# A fitted model's guesses for possibly hypothetical materials

[ML-r2SCAN+rVV10] monolayer Bi2Te3 on Os(10-10): ideal work of separation (unrelaxed) = 3.21 J m⁻²
[ML-r2SCAN] Y4Ni7Ge2As6Rh in Pmm2, no. 25: shear elastic modulus = 57 GPa
[ML-r2SCAN+rVV10] 71.6ZnO–23.2WO3–5.3In2O3 glass (mol%) (remark: a learned potential made the glass): density (d) = 6.19 g/cm3
[ML-r2SCAN+rVV10] AgNaCsSb in P2_1/m, no. 11: hole effective mass = 1.28 m_e
[ML-r2SCAN with HSE06's shift] Ag32Ta54S14 glass (remark: a learned potential made the glass; this method failed a lab check): estimated E_Tauc = 2.38 eV
[ML-r2SCAN] Si64Ni36 glass (remark: a learned potential made the glass): density (d) = 4.99 g/cm3
[ML-DD-RSH-CAM] ZnNiB2O5 in P-1, Be on B's site (remark: further charges may be stable): (+1/0) thermodynamic transition level above the valence band edge = 1.33 eV
[ML-r2SCAN+rVV10 with HSE06 band edges] Fm-3m Co(110) on R-3m SrCN2(01-12), fit 2 (remark: this method failed a lab check): n-SBH = 1.73 eV
[ML-r2SCAN] Al5NiY in P4/mmm, no. 123: ρ(300 K) = 11.0 uOhm cm
[ML-r2SCAN+rVV10] AgMg2Li3Br6Cl2 in Ibam, no. 72: hole effective mass = 2.48 m_e
[ML-r2SCAN] Ba3Cu deposited on SiO2 (remark: a learned potential made the glass): work of separation W_sep without relaxation = 2.73 J m⁻²
[ML-r2SCAN] Zn4SnGe3 in P4/mmm, (104) surface: γ_surf = 0.49 J m⁻²
[ML-r2SCAN] Ti3AgC in Pm-3m, (221) surface: work function = 3.61 eV
[ML-r2SCAN] C in hcp Co at 800 K: Gibbs free energy of grain boundary segregation = -0.54 eV
[ML-r2SCAN+rVV10] Pb(111)/SrMoO4(112) stack (remark: this method failed a lab check): interfacial work of separation = 0.38 J m⁻²
[ML-r2SCAN] ordered Cd0.2Zn0.8Se in I-4, no. 82 (remark: without LO-TO splitting): highest Γ-point phonon frequency = 222 1/cm
[ML-r2SCAN] RuZrSi2 in Amm2, no. 38: formation energy per atom = -0.77 eV/atom
[ML-r2SCAN] KAlP2Se7 in C2: hole effective mass = 1.47 m_e
[ML-r2SCAN] amorphous Hf73Y19Al8 oxynitride with 19% N (remark: a learned potential made the glass): dielectric constant κ (static) = 20.3
[ML-r2SCAN+rVV10] 69.3TiO2–24.2La2O3–6.5Nb2O5 glass (mol%) (remark: a learned potential made the glass): density (d) = 5.05 g/cm3
[ML-r2SCAN] (10-10)-oriented Sn4Y3 surface in P6_3/m, no. 176: γ_surf = 0.81 J m⁻²
[ML-r2SCAN] FeV3C4 in Immm, no. 71: bulk modulus K = 290 GPa
[ML-RPBE] (100)-oriented Ni2CaLiGe2 surface in Pmn2_1, no. 31: C adsorption energy (RPBE) = 2.62 eV
[ML-r2SCAN+rVV10] Cs3TmSe3 in C2/m (remark: 4f levels left out): estimated band gap Eg = 2.68 eV
[ML-r2SCAN] crystalline HfPtC2 on amorphous HfO2 (remark: a learned potential made the glass; this method failed a lab check): effective work function of the metal on the dielectric = 4.35 eV
[ML-r2SCAN] HfInAuO5 in P2_1, no. 4: estimated band gap Eg = 2.10 eV
[ML-r2SCAN with hybrid band edges] Si0.8Al0.2O1.38N0.35 on ML MoS2 (remark: a learned potential made the glass; this method failed a lab check): conduction band discontinuity (Si0.8Al0.2O1.38N0.35 relative to MoS2) = 2.71 eV
[ML-r2SCAN+U+rVV10] Sc6PdS4 in Cmcm, no. 63: shear elastic modulus = 49 GPa
[ML-r2SCAN] SrFeAgB16 in Imma: estimated band gap Eg = 0.00 eV
[ML-r2SCAN0] Ca2K3SbO6 in C2/m, no. 12: total (electronic + ionic) dielectric constant = 9.2
[ML-r2SCAN] largely disordered ReY deposited on ZrO2, with 2 interfacial O atoms per nm² (remark: a learned potential made the glass): work of separation W_sep without relaxation = 4.74 J m⁻²
[ML-r2SCAN] InGaF6 in Pbcn: CBM effective mass = 0.50 m_e